Surrogate-model predictions

diamond cubic Si (Fd-3m), B on Si's site next to interstitial vanadium (V, which isn't a vacancy) by ML-DFT-HSE06 -> binding energy (positive if they attract) (Fermi level at the conduction band's bottom) 0.4 eV
monoclinic HfO2, K_i–N_i pair by ML-DFT-HSE06 -> binding energy (positive if they attract) (between neutral defects) 3.6 eV
3C-SiC, Be_Si–Ge_C pair by estimated DFT-HSE06 -> binding energy (positive if they attract) (Be_Si(0) + Ge_C(0) → Be_Si–Ge_C(0)) 2.04 eV
beta-Si3N4 (P63/m), Lu_Si–Sc_Si pair by ML-DFT-HSE06 -> binding energy (positive if they attract) (Lu_Si(0) + Sc_Si(0) → Lu_Si–Sc_Si(0)) 0.48 eV
BN (F-43m), Ca on B's site next to interstitial Cr by ML-estimated DFT-HSE06 -> binding energy (positive if they attract) (Fermi level at the conduction band's bottom) 0.52 eV
ZB GaAs, Mo_Ga–Sn_Ga pair by surrogate DFT-HSE06 -> binding energy (positive if they attract) (Mo_Ga(-1) + Sn_Ga(+1) → Mo_Ga–Sn_Ga(0)) 0.32 eV
wurtzite GaN (P63mc), Ca_Ga–Hf_Ga pair by surrogate DFT-HSE06 -> binding energy (positive if they attract) (Fermi level at the valence band's top) 0.21 eV
bixbyite In2O3 (Ia-3), Ga on In's site next to a vacancy of In by ML-predicted DFT-HSE06 -> binding energy (positive if they attract) (Ga_In(0) + v_In(+1) → Ga_In–v_In(+1)) 0.46 eV